Sc7TiAl2Rh7Au14 (P4/mmm) by ML-HSE06 -> estimated band gap 0.00 eV
GaSb (P63mc), Ba replacing Ga by ML-DD-RSH-CAM (remark: further charges may be stable) -> (−/0) level relative to the valence band maximum 0.09 eV
PtS (P42/m), interstitial Pt (Pt(i)) diffusion, ion charge: 2, path: the easiest by ML-HSE06 on a learned potential's paths -> diffusion energy barrier 0.91 eV
Co6Ga8Ge (R-3) by ML-r2SCAN -> formation enthalpy -0.13 eV/atom
CaH8P2 (C2/m) by ML-r2SCAN -> G 7.8 GPa
cubic NaF(100)/cubic BeSe(110) interface by ML-r2SCAN+rVV10 with HSE06 band edges -> valence-band offset (NaF minus BeSe) -3.73 eV
glassy GeSiAsSe (atomic ratio Ge:Si:As:Se = 15:6:15:64) by ML-r2SCAN+D3 (remark: a learned potential made the glass) -> E_form -0.15 eV/atom
Ni(111) on SrF2(111) (fluorite structure) by ML-r2SCAN+rVV10 with HSE06 band edges -> n-type SBH 3.50 eV
LiMgAu2Sn2 (P-4m2), (112) surface by ML-RPBE -> ΔE_H (RPBE) 0.03 eV
Cr(110) on Li-terminated γ-LiAlO2-type LiAlO2(101) by ML-r2SCAN+rVV10 with HSE06 band edges -> n-type SBH 1.86 eV
Sr5Ca2H6S6O28 (C2/m), at 300 K by ML-r2SCAN -> κL (isotopically pure) 1.28 W/m·K
P6/mmm TaB2(0001) on Fd-3m C(110) by ML-r2SCAN+rVV10 (remark: this method failed a lab check) -> ideal work of separation 5.95 J m-2
Y8CuAl2 (C2/m), (010) facet by an ML model of the study of adsorption in HSE06 (starting from r2SCAN's structures) -> HSE06 ΔE_ads(H) -1.19 eV
Ti3VCo4 (P4/mmm) by ML-r2SCAN -> incompressibility 170 GPa
orthorhombic Ag2BaSnS4(001) with an orthorhombic W2C(010) overlayer by ML-r2SCAN+rVV10 (remark: this method failed a lab check) -> ideal work of separation 2.29 J m-2
Mg4Zr6GeC8 (P2/m) by ML-r2SCAN -> G 82 GPa